Estimates for ideal, clean interfaces

Calculations on a cubic ScSe(100)/hexagonal LaZn5(10-10) stack with ML-estimated r2SCAN+rVV10 yield a W_sep of 1.2 J m⁻². Calculations on a rhombohedral Ni3Se2(01-12)/NaTl-type LiGa(110) stack with ML-estimated r2SCAN+rVV10 yield a W_sep of 1.6 J m⁻². With ML-estimated r2SCAN+rVV10, we obtain for a tetragonal CuAlS2(101)/monoclinic LaTaO4(001) stack a W_sep of 0.9 J m⁻². With ML-estimated r2SCAN+rVV10, we obtain for the interface between Ce(111) and Al-terminated V2AlC(0001) (211 MAX structure) (remark: this method has passed no lab check, and failed one on pairs that react) a W_sep of 2.6 J m⁻². With ML-estimated r2SCAN+rVV10, we obtain for a rhombohedral Y2C(0001)/rhombohedral BaSnF6(11-20) stack (remark: this method failed a lab check: work of separation) a W_sep of 4.1 J m⁻². With ML-estimated r2SCAN+rVV10, we obtain for a hexagonal YGa2(11-20)/hexagonal Mo2GaC(0001) stack a W_sep of 3.9 J m⁻². Calculations on the interface between Ti(0001) and LiGaO2(100) (β-NaFeO2 structure) with ML-estimated r2SCAN+rVV10 (remark: this method failed a lab check: a work of adhesion's change between two substrates) yield a W_sep of 3 J m⁻². Calculations on C2/m BaBiO3(10-1) on F-43m ZnTe(110) with ML-estimated r2SCAN+rVV10 yield a W_sep of 1 J m⁻². With ML-estimated r2SCAN+rVV10, we obtain for Fm-3m Co(110) on Pnnm CrB4(001) a W_sep of 4.2 J m⁻². With ML-estimated r2SCAN+rVV10, we obtain for P213 CoSi(111) on P63mc GaN(10-10) (remark: this method failed a lab check: work of separation) a W_sep of 2.7 J m⁻². With ML-estimated r2SCAN+rVV10, we obtain for an antifluorite Na2Te(110)/rhombohedral B(11-20) stack a W_sep of 0.8 J m⁻². With ML-estimated r2SCAN+rVV10, we obtain for a L12 ScRh3(100)/orthorhombic Ag2O3(010) stack (remark: this method failed a lab check: work of separation) a W_sep of 8.4 J m⁻².